Estimates for ideal, clean interfaces

film of tetragonal V8N(110) on fcc Cu(111)
functional: ML-predicted r²SCAN+rVV10
work of separation (WoS): 3.5 J/m^2

film of hexagonal Re(0001) on hexagonal Zr(10-11)
functional: ML-predicted r²SCAN+rVV10
work of separation (WoS): 4.6 J/m^2

film of face-centered cubic Pt(110) on hexagonal TaB2(10-11)
functional: ML-predicted r²SCAN+rVV10
work of separation (WoS): 4.2 J/m^2

La(111) on KMgF3(110) (cubic perovskite structure)
functional: ML-predicted r²SCAN+rVV10
remark: this method failed a lab check: a work of adhesion's change between two substrates
interfacial cleavage energy: 0.7 J/m^2

film of orthorhombic K2PtS2(011) on 4H SiC(10-10)
functional: ML-predicted r²SCAN+rVV10
work of separation (WoS): 0.8 J/m^2

film of orthorhombic Sr2Si(001) on SiO2(101) (P41212)
functional: ML-predicted r²SCAN+rVV10
work of separation (WoS): 2.9 J/m^2

La(001) on HfN(001) (rock salt structure)
functional: ML-predicted r²SCAN+rVV10
remark: this method has passed no lab check, and failed one on pairs that react
interfacial cleavage energy: 2 J/m^2

film of B2 NdHg(110) on body-centered cubic Na(110)
functional: ML-predicted r²SCAN+rVV10
work of separation (WoS): 0.9 J/m^2